# A fitted model's guesses

When Lu2SSe2 (No. 70) is calculated with ML-r²SCAN and r²SCAN+rVV10, the electronic zero-frequency reflectivity R(0) is 0.191.

When ordered Cs0.5Rb1.5Al0.75Ga0.25CuAs2 (No. 1) is calculated with ML-hybrid DFT (HSE06), the electronic zero-frequency reflectivity R(0) is 0.186.

When B4Dy4F2O11 (No. 21) is calculated with ML-r²SCAN and HSE06, the electronic zero-frequency reflectivity R(0) is 0.079.

When Au2Ba4F16RaS4Zn2 (No. 115) is calculated with ML-hybrid DFT (HSE06), the electronic zero-frequency reflectivity R(0) is 0.077.

We ran ML-hybrid DFT (HSE06) on ordered GaSb0.75P0.25 (No. 215) and found that its electronic zero-frequency reflectivity R(0) is 0.320.

When Ba4O9Sb2 (No. 176) is calculated with ML-hybrid DFT (HSE06), the electronic zero-frequency reflectivity R(0) is 0.087.

When AgF8LaNi2 (No. 139) is calculated with ML-hybrid DFT (HSE06), the electronic zero-frequency reflectivity R(0) is 0.0490.

We ran ML-DFT (r2SCAN) on Rb2PdF6 (Fm-3m) and found that its electronic zero-frequency reflectivity R(0) is 0.0406.

When InO3Y (No. 221) is calculated with ML-hybrid DFT (HSE06), the electronic zero-frequency reflectivity R(0) is 0.112.

When Ag3CsRb2Sb2 (No. 166) is calculated with ML-r²SCAN and r²SCAN+rVV10, the electronic zero-frequency reflectivity R(0) is 0.209.

We ran ML-hybrid DFT (HSE06) on ordered BaTe0.5S0.5 (No. 160) and found that its electronic zero-frequency reflectivity R(0) is 0.140.

We ran ML-r²SCAN+U and HSE06 on GaO3P (No. 14) and found that its electronic zero-frequency reflectivity R(0) is 0.079.

When Ba2HfSe3Te (No. 71) is calculated with ML-hybrid DFT (HSE06), the electronic zero-frequency reflectivity R(0) is 0.210.

When AcCr2O8Rb (No. 164) is calculated with ML-hybrid DFT (HSE06), the electronic zero-frequency reflectivity R(0) is 0.0626.

We ran ML-DFT (r2SCAN) on ordered Mg0.5Zn0.5GeAs2 (No. 82) and found that its electronic zero-frequency reflectivity R(0) is 0.302.

When Ag4Mg3Na2Se12Si3 (No. 1) is calculated with ML-hybrid DFT (HSE06), the electronic zero-frequency reflectivity R(0) is 0.153.

When Hf5(PO4)6 (P-1) is calculated with ML-hybrid DFT (HSE06), the electronic zero-frequency reflectivity R(0) is 0.0659.

We ran ML-r²SCAN and r²SCAN+rVV10 on AlRb3S3 (No. 12) and found that its electronic zero-frequency reflectivity R(0) is 0.081.

When AlO2Tl (No. 227) is calculated with ML-hybrid DFT (HSE06), the electronic zero-frequency reflectivity R(0) is 0.119.

We ran ML-hybrid DFT (HSE06) on Ba6La2O17Ti4 (No. 194) and found that its electronic zero-frequency reflectivity R(0) is 0.107.

We ran ML-r²SCAN and r²SCAN+rVV10 on ZnC6O3NH14Cl (No. 2) and found that its electronic zero-frequency reflectivity R(0) is 0.0507.

When CrO6Sr2V (No. 225) is calculated with ML-hybrid DFT (HSE06), the electronic zero-frequency reflectivity R(0) is 0.179.

When In3GaTe4 (P-1) is calculated with ML-r²SCAN and r²SCAN+rVV10, the electronic zero-frequency reflectivity R(0) is 0.286.

We ran ML-r²SCAN and HSE06 on Ca2CuO7Si2 (No. 113) and found that its electronic zero-frequency reflectivity R(0) is 0.0651.